Estimates, from a fitted model

For each compound: ML-estimated room-temperature thermal conductivity [W/m·K]; ML-estimated formation energy [eV/atom]; ML-estimated linear expansion coefficient [10⁻⁶/K]
TbNbS<sub>4</sub> | 1.66 -1.57 10.7
Ca<sub>0.904</sub>Cd<sub>0.1</sub>Mg<sub>0.982</sub>Fe<sub>0.011</sub>Mn<sub>0.003</sub>C<sub>2</sub>O<sub>6</sub> | 5.2 -2.34 12.8
KC<sub>2</sub>H<sub>3</sub>O<sub>3</sub> [P2<sub>1</sub>/c, No. 14] | 1.45 -1.03 30.6
PrTaGa<sub>2</sub>O<sub>7</sub> | 1.85 -2.89 6.6
Fe<sub>0.188</sub>Al<sub>0.752</sub>O | 6.5 -2.94 7.6
B<sub>0.3</sub>Ga<sub>0.7</sub>As | 13.0 -0.27 6.3
GaAgPd<sub>2</sub>Se<sub>6</sub> | 1.36 -0.37 10.4
Ba0.2Sr0.8O | 2.80 -3.01 14.2
Li<sub>4</sub>GePtS<sub>6</sub> | 2.02 -0.99 18.2
Si2Ru | 16.8 -0.50 7.2
LaSbTe<sub>2</sub>O | 1.19 -1.57 15.4
Ti<sub>3</sub>N<sub>4</sub> | 7.1 -1.55 8.9
Ce3AgGeS7 | 0.96 -1.72 11.0
YbDyYLuSi<sub>4</sub>O<sub>14</sub> | 3.92 -3.54 3.4
RbCl<sub>0.03</sub>I<sub>0.97</sub> | 1.79 -1.73 41.8
GdGa<sub>5</sub>S<sub>8</sub> | 1.40 -1.20 9.5